Machine-learning estimates, not calculations

| crystal | theory | remark | result |
|---|---|---|---|
| FeCo (110) [Pm-3m]/ZnCN₂ (110) [I-42d] | surrogate r²SCAN+rVV10 | this method failed a lab check: work of separation | work of separation per unit area 1.2 J/m^2 |
| Sb₂S₃ (101) [Pnma]/Ge (100) [Fd-3m] | surrogate r²SCAN+rVV10 | - | work of separation per unit area 1.1 J/m^2 |
| CoSn₂ (101) [I4/mcm]/CsO (011) [Immm] | surrogate r²SCAN+rVV10 | this method failed a lab check: work of separation | work of separation per unit area 0.4 J/m^2 |
| Fm-3m PaAs(100) on P212121 BeO2H2(001) | surrogate r²SCAN+rVV10 | this method failed a lab check: work of separation | work of separation per unit area 0.7 J/m^2 |
| Cmcm ScSi(001) on I-42d CaGeN2(001) | surrogate r²SCAN+rVV10 | this method failed a lab check: work of separation | work of separation per unit area 2.3 J/m^2 |
| Pm-3m ScF3(110) on C2/m Al2O3(100) | surrogate r²SCAN+rVV10 | - | work of separation per unit area 0.9 J/m^2 |
| Nb₂Se₃ (10-1) [P2₁/m]/Rb₂SnCl₆ (110) [Fm-3m] | surrogate r²SCAN+rVV10 | this method failed a lab check: work of separation | work of separation per unit area 0.4 J/m^2 |
| Cu(111) on ZnTiO3(10−14) (ilmenite structure) | surrogate r²SCAN+rVV10 | this method failed a lab check: a work of adhesion's change between two substrates | interface separation energy 1.1 J/m^2 |
| Co₂MnSi (111) [Fm-3m]/ZrMo₂O₈ (20-1) [C2/c] | surrogate r²SCAN+rVV10 | this method failed a lab check: work of separation | work of separation per unit area 1.9 J/m^2 |
| Tc (10-10) [P6₃/mmc]/Ti₃InN (100) [Pm-3m] | surrogate r²SCAN+rVV10 | - | work of separation per unit area 4.2 J/m^2 |
| Ag₃Sn (100) [Pmmn]/TmAu (111) [Pm-3m] | surrogate r²SCAN+rVV10 | - | work of separation per unit area 2.1 J/m^2 |
| TiAl (110) [P4/mmm]/Co (111) [Fm-3m] | surrogate r²SCAN+rVV10 | - | work of separation per unit area 4.1 J/m^2 |
| SiC₂N₄ (100) [Pn-3m]/SrSi₆N₈ (100) [Imm2] | surrogate r²SCAN+rVV10 | - | work of separation per unit area 1.8 J/m^2 |
| LaOS (110) [Cmce]/PbZrO₃ (011) [Pbam] | surrogate r²SCAN+rVV10 | - | work of separation per unit area 1.3 J/m^2 |
| Al (111) [Fm-3m]/Be (10-11) [P6₃/mmc] | surrogate r²SCAN+rVV10 | - | work of separation per unit area 2.1 J/m^2 |
| ZrMo₂O₈ (001) [C2/c]/SnO (001) [P4/nmm] | surrogate r²SCAN+rVV10 | - | work of separation per unit area 0.4 J/m^2 |
| Zr₃Al₃C₅ (0001) [P6₃/mmc]/Nb₂₁S₈ (100) [I4/m] | surrogate r²SCAN+rVV10 | - | work of separation per unit area 2.7 J/m^2 |
| La (0001) [P6₃/mmc]/Ti₃AlC₂ (0001) [P6₃/mmc] | surrogate r²SCAN+rVV10 | - | work of separation per unit area 2.7 J/m^2 |
| InGaAs₂ (001) [P-4m2] [zincblende (100)]/V₂Se₉ (110) [C2/c] | surrogate r²SCAN+rVV10 | - | work of separation per unit area 0.7 J/m^2 |
| PdSi (101) [Pnma]/YB₄ (100) [P4/mbm] | surrogate r²SCAN+rVV10 | - | work of separation per unit area 2.5 J/m^2 |
| Ta₂C (0001) [P-3m1]/ZnO (0001)A [P6₃mc] | surrogate r²SCAN+rVV10 | this method failed a lab check: work of separation | work of separation per unit area 4.3 J/m^2 |
| ZrO₂ (101) [P4₂/nmc]/FeSe₂ (010) [Pnnm] | surrogate r²SCAN+rVV10 | - | work of separation per unit area 0.5 J/m^2 |
| MgPd (110) [Pm-3m]/NbPd₃ (101) [I4/mmm] | surrogate r²SCAN+rVV10 | - | work of separation per unit area 3.4 J/m^2 |
| Nb₅Te₄ (100) [I4/m]/AcH₂ (111) [Fm-3m] | surrogate r²SCAN+rVV10 | - | work of separation per unit area 0.6 J/m^2 |